Estimated by a model fitted to DFT

formula; functional; remark; W_sep [J/m^2]
ScAl3(110) on a TlI(111) substrate; surrogate r2SCAN+rVV10; this method failed a lab check: work of separation; 1
ThN(110) on an Al4CO4(110) substrate; surrogate r2SCAN+rVV10; this method failed a lab check: work of separation; 1.4
ZrOS(100) on a LaCuOSe(102) substrate; surrogate r2SCAN+rVV10; -; 1.4
Ta(100) on a KNdTe2(0001) substrate; surrogate r2SCAN+rVV10; this method failed a lab check: work of separation; 0.4
Fd-3m LiGa(110) on Fm-3m GdSb(100); surrogate r2SCAN+rVV10; -; 1.3
TmTl(100) on a Pd3S(001) substrate; surrogate r2SCAN+rVV10; -; 4.1
F-43m BP(110) on P-3m1 SrMg2N2(0001); surrogate r2SCAN+rVV10; -; 1
Cmce CoGe2(201) on Cmcm Y3Ge4(001); surrogate r2SCAN+rVV10; -; 2.2
Li(110) coating on Pd2Si(11−21) (Fe2P type); surrogate r2SCAN+rVV10; this method has passed no lab check, and failed one on pairs that react; 2.3
Ga(010) on NaTaO3(010) (orthorhombic perovskite structure); surrogate r2SCAN+rVV10; this method failed a lab check: a work of adhesion's change between two substrates; 0.5
P-3m1 Ti2O(0001) on P42/mnm GeO2(101); surrogate r2SCAN+rVV10; this method failed a lab check: work of separation; 6.9
CaZrO3(010) on a Li2S(110) substrate; surrogate r2SCAN+rVV10; -; 1.2
TiAl(001) on a KHoS2(10-14) substrate; surrogate r2SCAN+rVV10; this method failed a lab check: work of separation; 1.8
Pm-3m ScPt(110) on I4/mmm In(110); surrogate r2SCAN+rVV10; -; 1.7
Ag3Sn(100) on a BaAg2(011) substrate; surrogate r2SCAN+rVV10; -; 1.3
Zr5Ge3(0001) on a NaYS2(0001) substrate; surrogate r2SCAN+rVV10; this method failed a lab check: work of separation; 1.3
Pd(001) coating on SiC(110) (zinc blende structure); surrogate r2SCAN+rVV10; this method failed its lab check; 3.6
MnSb(10-11) on a KO(111) substrate; surrogate r2SCAN+rVV10; this method failed a lab check: work of separation; 0.6
Pm-3m ScPd3(111) on P63/mmc Dy(0001); surrogate r2SCAN+rVV10; -; 3.3
Rh(100) on a Ba2In2O5(100) substrate; surrogate r2SCAN+rVV10; this method failed a lab check: work of separation; 2.5
Be(0001) coating on N-terminated TaN(0001) (tungsten carbide structure); surrogate r2SCAN+rVV10; this method has passed no lab check, and failed one on pairs that react; 4.3
Cr(110) coating on CaWO4(001) (scheelite type); surrogate r2SCAN+rVV10; this method failed a lab check: a work of adhesion's change between two substrates; 1.7
NiSi(001) on a LaAsTe(001) substrate; surrogate r2SCAN+rVV10; this method failed a lab check: work of separation; 1.4
TaS3(10-2) on a CuAu(110) substrate; surrogate r2SCAN+rVV10; -; 0.8